Zn16SbP7N24 (Pm)
functional: ML-r2SCAN meta-GGA
vibrational free energy (50 K): 84 meV/atom

KAs2 (C2/m)
functional: ML-r²SCAN shifted to the HSE06 gap
birefringence at 589 nm: 1.2

Sr2CdBiSb (strontium cadmium bismuth antimonide) (Cmc21, #36)
functional: ML-r²SCAN + spin-orbit coupling
conduction spin splitting: 10 meV

Ti13Co2 intermetallic (P-1, #2), (111) slab
functional: ML-r2SCAN meta-GGA
tensile surface stress averaged over directions: 1.3 N/m

CuCe2AlSe4 (I-42m, #121), antisite cerium on the copper sublattice
functional: ML-HSE06 hybrid DFT
remark: further charges may be stable
transition level below conduction band (+1/0): 0.2 eV

Na2Sm2Ti3O10 (I4/mmm)
functional: ML-r2SCAN meta-GGA
electron mass (in the ab plane): 0.4 m_e

Sr2Al6O13 (strontium aluminum oxide) (C2/m, #12)
functional: ML-r²SCAN+U
minimum lattice thermal conductivity: 1.7 W/(m K)

AsCsS4Sr (P21/m, #11)
functional: ML-r²SCAN+rVV10 shifted to the HSE06 gap
onset of direct absorption at 1 per μm: 3.4 eV

Pd8Ga2As (palladium gallium arsenide) (R-3, #148)
functional: ML-r2SCAN meta-GGA
universal anisotropy index: 1.7

Sc4RuGa3 (I4/mmm)
functional: ML-r2SCAN meta-GGA
elastic constant (C12): 35 GPa

tetragonal magnesium fluoride (110)/orthorhombic silver metagermanate (001)
functional: ML-r²SCAN+rVV10
interface dipole: 0.5 eV

BaIrB (barium iridium boride) (P4/nmm, #129)
functional: ML-DFT (PBEsol)
size of the spin polarisation at Fermi level: 13 %